ML estimates for possibly hypothetical materials:

Calculations on Be3HgTe4 in I-42m with ML-GW (G0W0@HSE06) yield an estimated band gap of 2.66 eV. With ML-DFT-HSE06, we obtain for YSb3Se6 in P2_1/c an estimated band gap of 1.47 eV. Calculations on Sn2GaCr7K4Se2O24 in C2/c with ML-DFT-HSE06 yield an estimated band gap of 3.42 eV. With ML-DFT-HSE06, we obtain for Bi4LaK5Te10 in C2/m an estimated band gap of 2.00 eV. With ML-DFT-HSE06, we obtain for orthorhombic NiDyO3 (remark: 4f levels left out) an estimated band gap of 0.00 eV. With ML-DFT-HSE06, we obtain for CaCl2·6H2O in P321 an estimated band gap of 6.48 eV. Calculations on ordered ScTe0.5Se1.5 in C2/c with ML-DFT-HSE06 yield an estimated band gap of 0.92 eV. With ML-DFT-HSE06, we obtain for SnAg2GeTeS3 in P2_1/c an estimated band gap of 1.79 eV. Calculations on BiGaCa2N in P2_1/m with ML-DFT-HSE06 yield an estimated band gap of 0.00 eV. With ML-G0W0 with spin-orbit coupling, we obtain for ZnAlAsS in C2 an estimated band gap of 2.83 eV. With ML-DFT-HSE06, we obtain for InCr2TeO6 in R3 an estimated band gap of 2.71 eV. With ML-DFT-HSE06, we obtain for MnAcO4 in P2_1 an estimated band gap of 2.88 eV.